HfSn deposited on AlGaAs2(001) / ML-r²SCAN with HSE06 band edges (remark: this method failed a lab check) / n-SBH: 0.81 eV
C20H13ClO3 (P-1) / ML-r²SCAN+rVV10 / valence-band hole effective mass: 8.8 m_e
cubic NaBr(110)/C-type Lu2O3(110) stack / ML-r²SCAN+rVV10 (remark: this method failed a lab check) / ideal work of separation (W_sep): 0.70 J m-2
LuTa3O9 (P2_1/m) / ML-r2SCAN meta-GGA / high-frequency dielectric constant ε∞ (r2SCAN): 4.86
palladium monosilicide (PdSi) (Pnma), (011) face / ML-RPBE / RPBE adsorption energy of CO: -0.38 eV
glassy Sn33As18Te18S31 / ML-r²SCAN+rVV10 (remark: a learned potential made the glass) / elastic modulus: 25.4 GPa
Sr5Mg4Zn (P4/mmm) / ML-r2SCAN meta-GGA / estimated electronic band gap: 0.00 eV
amorphous Ge21As8S49Te22 / ML-r2SCAN meta-GGA (remark: a learned potential made the glass) / static dielectric constant: 9.6